A fitted model's guesses for real and hypothetical materials (not simulated directly):

InAs4O8 (C2, #5) was studied in ML-r2SCAN+U, where its electron density-of-states effective mass equals 6.2 m_0.